# ML estimates for possibly hypothetical materials (not calculations)

ML-r2SCAN+rVV10 run on amorphous Si63Al26Zr11 oxynitride with 38% N (remark: a learned potential made the glass) finished: dens. = 3.15 g/cm³
ML-r²SCAN run on amorphous W88Ta12 (remark: a learned potential made the glass) finished: dens. = 16.65 g/cm³
ML-r2SCAN+rVV10 run on non-crystalline La-Si-Ti-O (cation ratio La:Si:Ti = 47:36:17) (remark: a learned potential made the glass) finished: dens. = 4.74 g/cm³
ML-r2SCAN+rVV10 run on amorphous Fe77Nb23 oxide (remark: a learned potential made the glass) finished: dens. = 4.99 g/cm³
ML-r2SCAN+rVV10 run on amorphous Ti67Hf27Zr6 oxide (remark: a learned potential made the glass) finished: dens. = 5.64 g/cm³
ML-r2SCAN+rVV10 run on non-crystalline Nb-Ti-Ba-Ta-O (cation ratio Nb:Ti:Ba:Ta = 42:24:19:15) (remark: a learned potential made the glass) finished: dens. = 5.10 g/cm³
ML-r2SCAN+rVV10 run on amorphous Zr32Nb29Y26Sc13 oxide (remark: a learned potential made the glass) finished: dens. = 5.10 g/cm³
ML-r2SCAN+rVV10 run on non-crystalline Si25.3Hf10.3O50.9N13.5 (remark: a learned potential made the glass) finished: dens. = 4.44 g/cm³
ML-r2SCAN+rVV10 run on amorphous La51Ti25Co24 oxide (remark: a learned potential made the glass) finished: dens. = 5.68 g/cm³
ML-r2SCAN+rVV10 run on amorphous Bi66Si34 oxide (remark: a learned potential made the glass) finished: dens. = 6.89 g/cm³
ML-r²SCAN run on amorphous titanium-zirconium (57 at.% Ti and 43 at.% Zr) (remark: a learned potential made the glass) finished: dens. = 5.54 g/cm³
ML-r2SCAN+rVV10 run on amorphous Y₀.₃₇Si₀.₃₃Al₀.₃O₀.₂₃₈N₀.₉₅₁ (remark: a learned potential made the glass) finished: dens. = 4.01 g/cm³
ML-r2SCAN+rVV10 run on amorphous Hf69Al31 oxynitride with 46% N (remark: a learned potential made the glass) finished: dens. = 8.36 g/cm³
ML-r2SCAN+rVV10 run on non-crystalline La-Hf-Zr-O (cation ratio La:Hf:Zr = 35:34:31) (remark: a learned potential made the glass) finished: dens. = 7.02 g/cm³
ML-r2SCAN+rVV10 run on amorphous Ge61Ta22Ti17 oxide (remark: a learned potential made the glass) finished: dens. = 4.64 g/cm³
ML-r²SCAN run on amorphous cobalt-lithium-boron (58 at.% Co, 23 at.% Li and 19 at.% B) (remark: a learned potential made the glass) finished: dens. = 5.98 g/cm³
ML-r²SCAN run on amorphous cobalt-tantalum-hafnium (77 at.% Co, 14 at.% Ta and 9 at.% Hf) (remark: a learned potential made the glass) finished: dens. = 11.40 g/cm³
ML-r2SCAN+rVV10 run on non-crystalline Si-Zr-B-O (cation ratio Si:Zr:B = 66:21:13) (remark: a learned potential made the glass) finished: dens. = 2.76 g/cm³
ML-r2SCAN+rVV10 run on non-crystalline (Te0.89Ti0.11)O2 (remark: a learned potential made the glass) finished: dens. = 5.43 g/cm³
ML-r2SCAN+rVV10 run on amorphous Si₀.₆₇Zr₀.₁₇Al₀.₀₉Ca₀.₀₇O₁.₂₃₄N₀.₄₃₄ (remark: a learned potential made the glass) finished: dens. = 3.14 g/cm³
ML-r2SCAN+rVV10 run on non-crystalline tin-germanium-antimony-sulfur (12 at.% Sn, 32 at.% Ge, 11 at.% Sb and 45 at.% S) (remark: a learned potential made the glass) finished: dens. = 4.30 g/cm³
ML-r2SCAN+rVV10 run on non-crystalline Lu-doped HfO2 (10 cation % Lu) (remark: a learned potential made the glass) finished: dens. = 9.49 g/cm³
ML-r2SCAN+rVV10 run on amorphous Hf62Al30Ti8 oxide (remark: a learned potential made the glass) finished: dens. = 7.58 g/cm³
ML-r2SCAN+rVV10 run on non-crystalline silicon-selenium-sulfur (8 at.% Si, 26 at.% Se and 66 at.% S) (remark: a learned potential made the glass) finished: dens. = 2.56 g/cm³